Approximate values from a learned model for possibly hypothetical materials (not first-principles results)

We ran ML-HSE on LaPd3Se4 (#223) and found that its estimated E_gap is 0.00 eV.

When Cs3NbSe3S (R3m) is calculated with ML-HSE, the estimated E_gap is 3.00 eV.

We ran ML-G0W0 with spin-orbit coupling on MgBiIO6 (#149) and found that its estimated E_gap is 3.37 eV.

When Na6MgH8 (#225) is calculated with ML-HSE, the estimated E_gap is 4.53 eV.

When Sr5GeP2 (#15) is calculated with ML-G0W0@HSE06 with spin-orbit coupling, the estimated E_gap is 0.77 eV.

We ran ML-HSE on Pb15ReSe16S8 (#1) and found that its estimated E_gap is 0.99 eV.

When Nb6C5O (#12) is calculated with ML-HSE, the estimated E_gap is 0.00 eV.

We ran ML-HSE on SnPbS2O2 (Pmmm) and found that its estimated E_gap is 0.60 eV.

We ran ML-HSE on Ra2IrNbO6 (Fm-3m) and found that its estimated E_gap is 2.77 eV.

When Cd4B2O7 (#5) is calculated with ML-HSE, the estimated E_gap is 2.60 eV.

We ran ML-HSE on Ag4MgIn2TiO8 (#12) and found that its estimated E_gap is 2.22 eV.

We ran ML-HSE on Cs2Li3GaO4 (#72) and found that its estimated E_gap is 5.38 eV.

When CsRbFe2As2O7 (Imm2) is calculated with ML-HSE, the estimated E_gap is 3.71 eV.

We ran ML-G0W0 with spin-orbit coupling on TiNb3O6 (#148) and found that its estimated E_gap is 1.30 eV.

We ran ML-HSE on Cs2AgAuBr2Cl4 (#139) and found that its estimated E_gap is 0.81 eV.

We ran ML-HSE on TlIn2AlF6 (#2) and found that its estimated E_gap is 2.78 eV.

When MgSO4 (C2/c) is calculated with ML-HSE, the estimated E_gap is 7.62 eV.

When Ba4Fe3S7 (Fm-3m) is calculated with ML-HSE, the estimated E_gap is 2.08 eV.

When KLiCu2Cl4 (#23) is calculated with ML-GW (G0W0@HSE06), the estimated E_gap is 4.84 eV.

We ran ML-HSE06 with spin-orbit coupling on Sc3SbTe3 (Amm2) and found that its estimated E_gap is 0.00 eV.

We ran ML-HSE on Zn2In2Ni2B (P-3m1) and found that its estimated E_gap is 0.00 eV.

When CaZrSb2W2O14 (#2) is calculated with ML-HSE, the estimated E_gap is 4.01 eV.

We ran ML-HSE on RbRaGaO11 (#8) and found that its estimated E_gap is 2.00 eV.

We ran ML-HSE06 with spin-orbit coupling on Y3AcS6 (#43) and found that its estimated E_gap is 2.66 eV.

When P12O16F5 (P-1) is calculated with ML-HSE, the estimated E_gap is 2.74 eV.

When Li2TeH4S3O9 (#6) is calculated with ML-HSE, the estimated E_gap is 4.40 eV.

We ran ML-DD-r2SCANH with spin-orbit coupling on NaNpTaCl10 (#12) and found that its estimated E_gap is 4.23 eV.

When K(NH3)2Br (C2/c) is calculated with ML-HSE, the estimated E_gap is 5.46 eV.

When Hg2MgS3 (#191) is calculated with ML-GW (G0W0@r2SCAN), the estimated E_gap is 1.42 eV.

We ran ML-HSE on LiIn2Al3S8 (#160) and found that its estimated E_gap is 2.36 eV.

We ran ML-HSE on CuC3NH4I (#2) and found that its estimated E_gap is 2.21 eV.

When Rh2VSi (#139) is calculated with ML-HSE, the estimated E_gap is 0.00 eV.